Machine-learning estimates, not calculations

ML-predicted r2SCAN+rVV10 predicts that Fm-3m Ir(110) on Pm-3m PdCu3(110) has a work of separation of 5.38 J/m².
ML-predicted r2SCAN+rVV10 gives Ba (110) in contact with CaTiO₃ (001) (orthorhombic perovskite type) (remark: this method failed a lab check: a work of adhesion's change between two substrates) a work of separation of 1.13 J/m².